Machine-learning estimates, not calculations

{"compound": "Zr2Ni(110) [I4/mcm] with a W(111) [Im-3m] overlayer", "method": "estimated r2SCAN+rVV10", "work of separation (WoS) [J/m2]": 4.5}
{"compound": "Pm-3m YZn(110) on P-6m2 InSe(0001)", "method": "estimated r2SCAN+rVV10", "remark": "this method failed a lab check: work of separation", "work of separation (WoS) [J/m2]": 1.2}
{"compound": "Th(110) [Fm-3m] with a TaN(11-20) [P-62m] overlayer", "method": "estimated r2SCAN+rVV10", "work of separation (WoS) [J/m2]": 3}
{"compound": "I41md NbP(001) on Pm-3m Ca3BiN(100)", "method": "estimated r2SCAN+rVV10", "remark": "this method failed a lab check: work of separation", "work of separation (WoS) [J/m2]": 2}
{"compound": "Pm-3m TiRe(100) on P63/mmc Zn(10-10)", "method": "estimated r2SCAN+rVV10", "work of separation (WoS) [J/m2]": 3.5}
{"compound": "Cu2ZnSiS4(010) [Pmn21] with an IrSi(010) [Pnma] overlayer", "method": "estimated r2SCAN+rVV10", "remark": "this method failed a lab check: work of separation", "work of separation (WoS) [J/m2]": 1.2}
{"compound": "Hf3AlN(021) [Cmcm] with a Ta(110) [Im-3m] overlayer", "method": "estimated r2SCAN+rVV10", "work of separation (WoS) [J/m2]": 4.4}
{"compound": "Mg(0001) on N-ended Ta2N(11−21) (ε-Fe2N structure)", "method": "estimated r2SCAN+rVV10", "remark": "this method has passed no lab check, and failed one on pairs that react", "interfacial cleavage energy [J/m2]": 2}
{"compound": "PtO2(100) [Pnnm] with an AlP(110) [F-43m] overlayer", "method": "estimated r2SCAN+rVV10", "work of separation (WoS) [J/m2]": 2.8}
{"compound": "PaAs2(001) [P4/nmm] with a HfIr3(100) [Pm-3m] overlayer", "method": "estimated r2SCAN+rVV10", "work of separation (WoS) [J/m2]": 4.9}
{"compound": "InSb(110) [F-43m] with an Y2Ge2O7(001) [P43212] overlayer", "method": "estimated r2SCAN+rVV10", "work of separation (WoS) [J/m2]": 0.8}
{"compound": "YPtSb(110) [F-43m] with a NbB(010) [Cmcm] overlayer", "method": "estimated r2SCAN+rVV10", "remark": "this method failed a lab check: work of separation", "work of separation (WoS) [J/m2]": 2.9}
{"compound": "Imma BaAg2(011) on Cmmm Ta5B6(010)", "method": "estimated r2SCAN+rVV10", "work of separation (WoS) [J/m2]": 2.2}
{"compound": "Ir3Ge7(110) [Im-3m] with a Sb(0001) [R-3m] overlayer", "method": "estimated r2SCAN+rVV10", "work of separation (WoS) [J/m2]": 1.1}
{"compound": "AlInN2(010) [Pmc21] [wurtzite (10-10)] with a Pt3Ge(211) [I4/mcm] overlayer", "method": "estimated r2SCAN+rVV10", "remark": "this method failed a lab check: work of separation", "work of separation (WoS) [J/m2]": 2.6}
{"compound": "BaMgF4(010) [Cmc21] with a LiNbO2(0001) [P63/mmc] overlayer", "method": "estimated r2SCAN+rVV10", "work of separation (WoS) [J/m2]": 0.7}
{"compound": "Pm-3m SrMg(100) on P63/mmc MnTe(10-10)", "method": "estimated r2SCAN+rVV10", "remark": "this method failed a lab check: work of separation", "work of separation (WoS) [J/m2]": 1.4}
{"compound": "TaB2(10-12) [P6/mmm] with a NdTe(100) [Fm-3m] overlayer", "method": "estimated r2SCAN+rVV10", "work of separation (WoS) [J/m2]": 2.2}
{"compound": "Si(100) [Fd-3m] with a Rb2PtC2(10-10) [P-3m1] overlayer", "method": "estimated r2SCAN+rVV10", "work of separation (WoS) [J/m2]": 1}
{"compound": "Im-3m Nb(100) on Fm-3m Fe3Al(110)", "method": "estimated r2SCAN+rVV10", "work of separation (WoS) [J/m2]": 3.9}
{"compound": "YPO4(100) [I41/amd] with an Ag3Sn(001) [Pmmn] overlayer", "method": "estimated r2SCAN+rVV10", "remark": "this method failed a lab check: work of separation", "work of separation (WoS) [J/m2]": 0.5}
{"compound": "AlSb(110) [F-43m] with a Co(100) [Fm-3m] overlayer", "method": "estimated r2SCAN+rVV10", "remark": "this method failed a lab check: work of separation", "work of separation (WoS) [J/m2]": 2.2}
{"compound": "Fm-3m HoTe(100) on Fd-3m C(111)", "method": "estimated r2SCAN+rVV10", "remark": "this method failed a lab check: work of separation", "work of separation (WoS) [J/m2]": 2.5}
{"compound": "HoNiSb(110) [F-43m] with a TaSb2(001) [C2/m] overlayer", "method": "estimated r2SCAN+rVV10", "remark": "this method failed a lab check: work of separation", "work of separation (WoS) [J/m2]": 2.2}